Estimates for ideal, clean interfaces

film of Cu3Al(001) on PdCoO2(01-12)
functional: ML-estimated r2SCAN+rVV10
work of separation per unit area: 2.18 J/m2

Pm-3m HfIr3(111) on P-3m1 HfS2(0001)
functional: ML-estimated r2SCAN+rVV10
remark: this method failed a lab check: work of separation
work of separation per unit area: 1.5 J/m2

film of AcH2(111) on ZrTe2(0001)
functional: ML-estimated r2SCAN+rVV10
work of separation per unit area: 1.52 J/m2

film of Mo3B2(100) on cubic CdSe(100)
functional: ML-estimated r2SCAN+rVV10
remark: this method failed a lab check: work of separation
work of separation per unit area: 2.47 J/m2

film of Ca4P2O(101) on Tb2O2Te(101)
functional: ML-estimated r2SCAN+rVV10
work of separation per unit area: 1.29 J/m2

film of CrN(100) on HfSiO4(110)
functional: ML-estimated r2SCAN+rVV10
work of separation per unit area: 1.4 J/m2

film of Ru(0001) on NbSi2(0001)
functional: ML-estimated r2SCAN+rVV10
work of separation per unit area: 5.56 J/m2

film of GaGeTe(0001) on trigonal La2O3(0001)
functional: ML-estimated r2SCAN+rVV10
work of separation per unit area: 0.39 J/m2

film of PtCoO2(0001) on K2PtS2(001)
functional: ML-estimated r2SCAN+rVV10
remark: this method failed a lab check: work of separation
work of separation per unit area: 1.32 J/m2

film of InBi(102) on Te(10-10)
functional: ML-estimated r2SCAN+rVV10
remark: this method failed a lab check: work of separation
work of separation per unit area: 0.34 J/m2

film of TiS3(10-1) on BaAu2O4(112)
functional: ML-estimated r2SCAN+rVV10
work of separation per unit area: 1.77 J/m2

Sr(111)/V-ended V3Si(001) interface
functional: ML-estimated r2SCAN+rVV10
remark: this method has passed no lab check, and failed one on pairs that react
interface separation energy: 1.62 J/m2